Surrogate-model predictions

At the estimated r2SCAN+rVV10 level, Al-terminated AlB2 (0001) (aluminium diboride structure) covered by Cu (001) (remark: this method has passed no lab check, and failed one on pairs that react) shows an ideal work of separation of 3.42 J/m2.
According to estimated r2SCAN+rVV10, the orthorhombic ZrSi2 (010)/hexagonal Zr (0001) interface has an ideal work of separation of 4.52 J/m2.
At the estimated r2SCAN+rVV10 level, P6/mmm SrAg5(10-10) on I4/mmm CaO2(001) (remark: this method failed a lab check: work of separation) shows an ideal work of separation of 2.78 J/m2.
At the estimated r2SCAN+rVV10 level, the cubic Cu (111)/orthorhombic FeSe2 (001) interface (remark: this method failed a lab check: work of separation) shows an ideal work of separation of 1.93 J/m2.